Predictions of a model fitted to DFT for possibly hypothetical materials (not simulated directly):

| crystal | space group | functional | shear modulus [GPa] |
|---|---|---|---|
| MgTi2Pd2Pt4 | P4/mmm, tetragonal | ML-r2SCAN | 89 |
| ZrC3O8 | P-1, triclinic | ML-r2SCAN | 20 |
| Mg3Rh4In | Immm, orthorhombic | ML-r2SCAN | 70 |
| Be5Si6Ni5Ge4 | P-42m, tetragonal | ML-r2SCAN | 77 |